Machine-learning estimates, not calculations

We ran ML-hybrid DFT (HSE06) on Ag on Si's site next to Sc on Si's site in HfSiO4 (space group I41/amd) and found that its binding energy of the complex (energy released on pairing) for (Ag_{Si}-Sc_{Si})[4-] formed from Ag_{Si}[3-] + Sc_{Si}[-] is -0.9 eV.
We ran surrogate hybrid DFT (HSE06) on I on O's site next to N on O's site in alpha-quartz SiO2 (space group P3221) and found that its binding energy of the complex (energy released on pairing) for (I_{O}-N_{O})[+] formed from I_{O}[+] + N_{O}[0] is 0.7 eV.
We ran estimated hybrid DFT (HSE06) on As on Al's site next to Sn on Al's site in alpha-Al2O3 (space group R-3c) and found that its binding energy of the complex (energy released on pairing) for (As_{Al}-Sn_{Al})[2+] formed from As_{Al}[+] + Sn_{Al}[+] is -0.33 eV.
We ran ML-hybrid DFT (HSE06) on substitutional I on the N site complexed with Cl at an interstitial site in wurtzite GaN (space group P6_3mc) and found that its binding energy of the complex (energy released on pairing) for (I_{N}-Cl_{i})[2+] formed from I_{N}[2+] + Cl_{i}[0] is 0.11 eV.
We ran ML-predicted hybrid DFT (HSE06) on substitutional Al on the La site complexed with substitutional Se on the O site in hexagonal La2O3 (space group P-3m1) and found that its binding energy of the complex (energy released on pairing) for E_F = E_v + E_g/2 is 1.02 eV.
We ran ML-estimated hybrid DFT (HSE06) on a substitutional Cr impurity complexed with K at an interstitial site in diamond cubic Si and found that its binding energy of the complex (energy released on pairing) for neutral pair from neutral constituents is 0.33 eV.
When substitutional Li on the W site complexed with substitutional Nb on the W site in 2H-WSe2 is calculated with estimated hybrid DFT (HSE06), the binding energy of the complex (energy released on pairing) for neutral pair from neutral constituents is 0.72 eV.
We ran ML-hybrid DFT (HSE06) on substitutional Si on the Ga site complexed with Cu at an interstitial site in monoclinic Ga2O3 and found that its binding energy of the complex (energy released on pairing) for neutral pair from neutral constituents is 0.7 eV.
We ran estimated hybrid DFT (HSE06) on substitutional Fe on the Al site complexed with H at an interstitial site in wurtzite AlN (space group P6_3mc) and found that its binding energy of the complex (energy released on pairing) for (Fe_{Al}-H_{i})[0] formed from Fe_{Al}[-] + H_{i}[+] is 1.68 eV.
We ran estimated hybrid DFT (HSE06) on substitutional Mo on the In site complexed with substitutional Y on the In site in bixbyite In2O3 and found that its binding energy of the complex (energy released on pairing) for Fermi level at the host's own trapped hole's level is 0.11 eV.
We ran ML-estimated hybrid DFT (HSE06) on substitutional Y on the Sn site complexed with Mn at an interstitial site in rutile SnO2 (space group P4_2/mnm) and found that its binding energy of the complex (energy released on pairing) for n-type limit, E_F = E_c is 0.71 eV.
When substitutional Hf on the In site complexed with substitutional La on the Ga site in InGaZnO4 (space group P2/m) (ordered alloy structure) is calculated with ML-hybrid DFT (HSE06), the binding energy of the complex (energy released on pairing) for neutral pair from neutral constituents is 0.18 eV.
When a substitutional P impurity complexed with a substitutional Se impurity in Ge-I is calculated with ML-hybrid DFT (HSE06), the binding energy of the complex (energy released on pairing) for (P_{Ge}-Se_{Ge})[2+] formed from P_{Ge}[+] + Se_{Ge}[2+] + e⁻ is -0.08 eV.
When substitutional As on the Zn site complexed with substitutional Cu on the Zn site in zinc-blende ZnTe is calculated with ML-estimated hybrid DFT (HSE06), the binding energy of the complex (energy released on pairing) for (As_{Zn}-Cu_{Zn})[2-] formed from As_{Zn}[-] + Cu_{Zn}[-] is -0.2 eV.
When substitutional In on the Ga site complexed with substitutional O on the P site in zinc-blende GaP (space group F-43m) is calculated with surrogate hybrid DFT (HSE06), the binding energy of the complex (energy released on pairing) for (In_{Ga}-O_{P})[+] formed from In_{Ga}[0] + O_{P}[+] is 0.37 eV.
When substitutional Au on the Si site complexed with a Si monovacancy in 4H-SiC is calculated with ML-hybrid DFT (HSE06), the binding energy of the complex (energy released on pairing) for (Au_{Si}-V_{Si})[-] formed from Au_{Si}[-] + V_{Si}[0] is 1.07 eV.
When substitutional Ag on the Al site complexed with substitutional N on the O site in rhombohedral perovskite LaAlO3 is calculated with surrogate hybrid DFT (HSE06), the binding energy of the complex (energy released on pairing) for (Ag_{Al}-N_{O})[2+] formed from Ag_{Al}[-] + N_{O}[3+] is 1.71 eV.
We ran ML-hybrid DFT (HSE06) on substitutional C on the O site complexed with K at an interstitial site in monoclinic HfO2 and found that its binding energy of the complex (energy released on pairing) for n-type limit, E_F = E_c is 0.49 eV.
We ran ML-hybrid DFT (HSE06) on substitutional La on the Ge site complexed with substitutional Ti on the Ge site in quartz-type GeO2 and found that its binding energy of the complex (energy released on pairing) for (La_{Ge}-Ti_{Ge})[2+] formed from La_{Ge}[2+] + Ti_{Ge}[0] is 0.62 eV.
We ran ML-estimated hybrid DFT (HSE06) on substitutional K on the Zn site complexed with Ni at an interstitial site in zinc-blende ZnS and found that its binding energy of the complex (energy released on pairing) for (K_{Zn}-Ni_{i})[0] formed from K_{Zn}[-] + Ni_{i}[+] is 0.76 eV.
We ran ML-hybrid DFT (HSE06) on Be on Si's site next to F on Si's site in zinc-blende SiGe (space group F-43m) (an ordered alloy) and found that its binding energy of the complex (energy released on pairing) for (Be_{Si}-F_{Si})[0] formed from Be_{Si}[2-] + F_{Si}[2+] is 1.28 eV.
When substitutional Ta on the B site complexed with Li at an interstitial site in cubic BAs (space group F-43m) is calculated with ML-predicted hybrid DFT (HSE06), the binding energy of the complex (energy released on pairing) for (Ta_{B}-Li_{i})[+] formed from Ta_{B}[0] + Li_{i}[+] is 0.54 eV.
When substitutional K on the Al site complexed with H at an interstitial site in zinc-blende AlAs is calculated with estimated hybrid DFT (HSE06), the binding energy of the complex (energy released on pairing) for n-type limit, E_F = E_c is -0.56 eV.
We ran ML-hybrid DFT (HSE06) on substitutional S on the N site complexed with Cu at an interstitial site in BN (space group F-43m) and found that its binding energy of the complex (energy released on pairing) for neutral pair from neutral constituents is 2.29 eV.